Estimates for ideal, clean interfaces

I4/mmm Sr2ZnN2(001) grown on I4/mmm Rb2HgO2(101) was studied in ML-predicted r2SCAN+rVV10, where its ideal work of separation (W_sep) equals 0.62 J/m^2. Within ML-predicted r2SCAN+rVV10, Fm-3m NiO(100) grown on I4/mmm Ca4Sb2O(001) is found to have an ideal work of separation (W_sep) of 0.83 J/m^2. Within ML-predicted r2SCAN+rVV10, P4/nmm LaCuOS(001) grown on Pa-3 SrN2O6(100) is found to have an ideal work of separation (W_sep) of 0.48 J/m^2. Within ML-predicted r2SCAN+rVV10, Pm-3m MgPd(110) grown on P4_2/mnm TaO2(110) is found to have an ideal work of separation (W_sep) of 1.59 J/m^2. Within ML-predicted r2SCAN+rVV10, Fm-3m YB12(100) grown on Pmc2_1 AlGaN2(100) [wurtzite (11-20)] (remark: this method failed a lab check: work of separation) is found to have an ideal work of separation (W_sep) of 3.46 J/m^2. Pmn2_1 Cu2HgSiS4(010) grown on P4_2/mnm MgF2(110) was studied in ML-predicted r2SCAN+rVV10, where its ideal work of separation (W_sep) equals 0.46 J/m^2. Within ML-predicted r2SCAN+rVV10, the Pt(001)/Al-terminated Ti2AlN(0001) interface (remark: this method has passed no lab check, and failed one on pairs that react) is found to have a separation work of 5.45 J/m^2. P6_3/mmc MoTe2(0001) grown on P6_3/mmc CuScO2(11-22) was studied in ML-predicted r2SCAN+rVV10, where its ideal work of separation (W_sep) equals 0.45 J/m^2. Within ML-predicted r2SCAN+rVV10, Pm-3m LaPb3(100) on I4/m Nb21S8(100) is found to have an ideal work of separation (W_sep) of 2.05 J/m^2. Within ML-predicted r2SCAN+rVV10, Cmcm Zr3AlN(010) grown on R-3c Ga2O3(10-11) (remark: this method failed a lab check: work of separation) is found to have an ideal work of separation (W_sep) of 3.85 J/m^2. Within ML-predicted r2SCAN+rVV10, Fm-3m NiSi2(110) on P63/mmc BN(0001) (remark: this method failed a lab check: work of separation) is found to have an ideal work of separation (W_sep) of 0.37 J/m^2. Within ML-predicted r2SCAN+rVV10, Im-3m Fe(110) grown on P6_222 NbSi2(0001) is found to have an ideal work of separation (W_sep) of 4.94 J/m^2. Within ML-predicted r2SCAN+rVV10, P63/mmc Sm(0001) on F-43m InSb(110) (remark: this method failed a lab check: work of separation) is found to have an ideal work of separation (W_sep) of 1.83 J/m^2. I4/mmm La2BiO2(101) grown on Pm-3m SrMg(110) was studied in ML-predicted r2SCAN+rVV10, where its ideal work of separation (W_sep) equals 1.46 J/m^2. Within ML-predicted r2SCAN+rVV10, Ccce AuSn4(001) grown on R-3m YOF(0001) (remark: this method failed a lab check: work of separation) is found to have an ideal work of separation (W_sep) of 0.25 J/m^2. Within ML-predicted r2SCAN+rVV10, Im-3m Na(111) on P-3m1 Er2O2Se(0001) (remark: this method failed a lab check: work of separation) is found to have an ideal work of separation (W_sep) of 0.78 J/m^2.